Properties predicted by machine learning for known or invented materials:

With ML-r2SCAN+rVV10, we obtain for Pm-3m ErMg(110) on C2/m NbAs2(20-1), fit 4 (remark: this method failed a lab check) an ideal work of separation of 3.0 J m⁻².
With ML-r2SCAN+rVV10, we obtain for CsCl-type NdZn(110) on a cubic Mo$_3$Ga(110) substrate (remark: this method failed a lab check) an ideal work of separation of 3.5 J m⁻².
With ML-r2SCAN+rVV10, we obtain for bcc Ta(100) on a tetragonal TaP(001) substrate (remark: this method failed a lab check) an ideal work of separation of 5.1 J m⁻².
With ML-r2SCAN+rVV10, we obtain for tetragonal FeNi(101) on an orthorhombic Ca$_2$SnO$_4$(101) substrate (remark: this method failed a lab check) an ideal work of separation of 1.5 J m⁻².
With ML-r2SCAN+rVV10, we obtain for PbFCl-type CaHBr(001) on a trigonal SnS$_2$(0001) substrate (remark: this method failed a lab check) an ideal work of separation of 0.2 J m⁻².
Calculations on bcc Li(110) on a EuPt(110) (P4/mmm) substrate with ML-r2SCAN+rVV10 (remark: this method failed a lab check) yield an ideal work of separation of 1.6 J m⁻².
With ML-r2SCAN+rVV10, we obtain for tetragonal Ca$_2$ZnN$_2$(001) on a cubic CdTe(110) substrate (remark: this method failed a lab check) an ideal work of separation of 0.5 J m⁻².
With ML-r2SCAN+rVV10, we obtain for antifluorite Ir$_2$P(100) on a monoclinic Rb$_2$PaF$_7$(001) substrate (remark: this method failed a lab check) an ideal work of separation of 0.8 J m⁻².
With ML-r2SCAN+rVV10, we obtain for cubic SrO(100) on a monoclinic BiO$_2$(100) substrate (remark: this method failed a lab check) an ideal work of separation of 0.7 J m⁻².
With ML-r2SCAN+rVV10, we obtain for Cmcm SnSe(010) on I41/a BaMoO4(001) (remark: this method failed a lab check) an ideal work of separation of 0.4 J m⁻².
Calculations on bcc Na(100) on a CsCl-type SmRh(111) substrate with ML-r2SCAN+rVV10 (remark: this method failed a lab check) yield an ideal work of separation of 1.3 J m⁻².
With ML-r2SCAN+rVV10, we obtain for P63/mmc WSe2(0001) on P-1 HfZrO4(101) [baddeleyite (-101)] (remark: this method failed a lab check) an ideal work of separation of 0.5 J m⁻².